Machine-learning estimates, not calculations

Pm-3m YMg(100) on Pm-3n Nb3Au(111) was studied in ML-estimated r2SCAN+rVV10, where its separation work equals 3.1 J m⁻². Sc(0001)/calcite-type MgCO3(10−14) was studied in ML-estimated r2SCAN+rVV10 (remark: this method failed a lab check: a work of adhesion's change between two substrates), where its ideal work of separation (W_sep) equals 0.98 J m⁻². Within ML-estimated r2SCAN+rVV10, tetragonal CuAu(110)/cubic Y2O3(110) (remark: this method failed a lab check: work of separation) is found to have a separation work of 1.13 J m⁻². Within ML-estimated r2SCAN+rVV10, B27-TiB(101)/rhombohedral LaCuO2(01-12) (remark: this method failed a lab check: work of separation) is found to have a separation work of 2.4 J m⁻². Within ML-estimated r2SCAN+rVV10, Im-3m W(110) on Pbam Pb3O4(110) (remark: this method failed a lab check: work of separation) is found to have a separation work of 2.4 J m⁻². Within ML-estimated r2SCAN+rVV10, hexagonal TiB2(10-11)/trigonal CaI2(0001) (remark: this method failed a lab check: work of separation) is found to have a separation work of 0.33 J m⁻². Within ML-estimated r2SCAN+rVV10, P63/mmc Zr(0001) on Im-3m K(110) is found to have a separation work of 0.94 J m⁻². cubic ZrN(100)/rock-salt LuN(100) was studied in ML-estimated r2SCAN+rVV10 (remark: this method failed a lab check: work of separation), where its separation work equals 3.65 J m⁻². Within ML-estimated r2SCAN+rVV10, P6/mmm LaCu2(10-10) on P-4m2 AlInP2(100) [zincblende (110)] (remark: this method failed a lab check: work of separation) is found to have a separation work of 1.99 J m⁻². RuAl(110)/Al-terminated 312 MAX-type Ti3AlC2(0001) was studied in ML-estimated r2SCAN+rVV10 (remark: this method has passed no lab check, and failed one on pairs that react), where its ideal work of separation (W_sep) equals 4.07 J m⁻². orthorhombic Nb2C(100)/α-MoGe2(001) was studied in ML-estimated r2SCAN+rVV10, where its separation work equals 3.67 J m⁻². Within ML-estimated r2SCAN+rVV10, tetragonal Fe2B(001)/tetragonal NiSi3P4(102) (remark: this method failed a lab check: work of separation) is found to have a separation work of 3.05 J m⁻². Within ML-estimated r2SCAN+rVV10, Ir(111)/scheelite-type LiYF4(101) (remark: this method failed a lab check: a work of adhesion's change between two substrates) is found to have an ideal work of separation (W_sep) of 0.56 J m⁻². Cu(111)/Ta-terminated 211 MAX-type Ta2AlC(0001) was studied in ML-estimated r2SCAN+rVV10 (remark: this method has passed no lab check, and failed one on pairs that react), where its ideal work of separation (W_sep) equals 4.36 J m⁻². orthorhombic Mo2C(010)/cubic CsCl(110) was studied in ML-estimated r2SCAN+rVV10 (remark: this method failed a lab check: work of separation), where its separation work equals 0.75 J m⁻². Within ML-estimated r2SCAN+rVV10, Pm-3m HfIr3(111) on P4/mmm MnIr(112) is found to have a separation work of 4.57 J m⁻². TaN(11-20) (P-62m)/tetragonal Sr2TiO4(001) was studied in ML-estimated r2SCAN+rVV10 (remark: this method failed a lab check: work of separation), where its separation work equals 0.8 J m⁻². tetragonal ZnCN2(110)/orthorhombic Y3TaO7(110) was studied in ML-estimated r2SCAN+rVV10, where its separation work equals 1.05 J m⁻². Within ML-estimated r2SCAN+rVV10, bcc Ta(110)/rhombohedral MgCN2(11-20) (remark: this method failed a lab check: work of separation) is found to have a separation work of 1.5 J m⁻². Fm-3m LiF(100) on I-42d CuBS2(110) was studied in ML-estimated r2SCAN+rVV10, where its separation work equals 0.23 J m⁻². Ru(0001)/MnP-type PtSi(111) was studied in ML-estimated r2SCAN+rVV10 (remark: this method has passed no lab check, and failed one on pairs that react), where its ideal work of separation (W_sep) equals 3.81 J m⁻². Within ML-estimated r2SCAN+rVV10, orthorhombic YFeO3(100)/cubic GaN(110) is found to have a separation work of 2.15 J m⁻². Within ML-estimated r2SCAN+rVV10, Ca(001) on TiAl-ended Ti3AlC(001) (antiperovskite structure) (remark: this method has passed no lab check, and failed one on pairs that react) is found to have an ideal work of separation (W_sep) of 1.47 J m⁻². Within ML-estimated r2SCAN+rVV10, A15 Nb3Te(110)/kesterite Cu2ZnSnS4(100) (remark: this method failed a lab check: work of separation) is found to have a separation work of 3.66 J m⁻². Within ML-estimated r2SCAN+rVV10, orthorhombic IrSi(010)/hexagonal Sr(10-11) is found to have a separation work of 2.8 J m⁻². Within ML-estimated r2SCAN+rVV10, cubic ScPdSb(110)/cubic SiC2N4(100) is found to have a separation work of 1.27 J m⁻². Within ML-estimated r2SCAN+rVV10, I4/mcm Mo5Si3(110) on I-42m Cu2ZnSiTe4(110) (remark: this method failed a lab check: work of separation) is found to have a separation work of 2.14 J m⁻². Within ML-estimated r2SCAN+rVV10, Im-3m K(110) on P21/c La2SiO5(010) (remark: this method failed a lab check: work of separation) is found to have a separation work of 0.55 J m⁻². Within ML-estimated r2SCAN+rVV10, Pt(111)/TiSi2(111) (C54 type) (remark: this method has passed no lab check, and failed one on pairs that react) is found to have an ideal work of separation (W_sep) of 4.09 J m⁻². L12 VIr3(100)/NaCl-type ThGe(100) was studied in ML-estimated r2SCAN+rVV10, where its separation work equals 4.1 J m⁻². Within ML-estimated r2SCAN+rVV10, orthorhombic ZrPtGe(100)/tetragonal CuAl2(101) is found to have a separation work of 3.36 J m⁻². hexagonal NbB2(10-11)/orthorhombic MoP2(010) was studied in ML-estimated r2SCAN+rVV10, where its separation work equals 1.64 J m⁻².